Machine-learning estimates, not calculations

Compound  Theory  Remark  Work of separation [J/m²]
film of cubic CdS(100) on PbSe(100)  ML-r2SCAN+rVV10  -  0.6
film of PdAs₂(100) on VIr₃(100)  ML-r2SCAN+rVV10  -  3.6
film of ScAs(100) on TiTe₂(0001)  ML-r2SCAN+rVV10  -  0.4
film of cubic GeTe(110) on cubic CdSe(110)  ML-r2SCAN+rVV10  -  0.6
film of PdCoO₂(0001) on Ge₂Sb₂Te₅(0001)  ML-r2SCAN+rVV10  this method failed a lab check: work of separation  2.4
film of AlP(110) on LaCrO₃(001)  ML-r2SCAN+rVV10  -  2.3
film of Co₂Si(100) on Pb(100)  ML-r2SCAN+rVV10  -  2.7
film of NiGe(001) on HfGeO₄(001)  ML-r2SCAN+rVV10  this method failed a lab check: work of separation  0.6
Pm-3m PrCd(100) on R32 Ni3Se2(11-20)  ML-r2SCAN+rVV10  -  3.3
film of ScNi₂(110) on GaPO₄(101̄2)  ML-r2SCAN+rVV10  this method failed a lab check: work of separation  2.7
Pnma LaGaO3(001) on Pnma SrSnO3(001)  ML-r2SCAN+rVV10  -  3
film of Nb₃Sn(111) on Er₂O₂Se(0001)  ML-r2SCAN+rVV10  this method failed a lab check: work of separation  2
film of LaNbO₄(010) on Ar(111)  ML-r2SCAN+rVV10  -  0.1
film of V₃Sb(110) on CaO(100)  ML-r2SCAN+rVV10  this method failed a lab check: work of separation  2
film of Ru₂Si(010) on Pd₁₆S₇(110)  ML-r2SCAN+rVV10  -  3.1
film of BaAg₂(011) on TaN(101̄1) [P6̄m2]  ML-r2SCAN+rVV10  -  1.8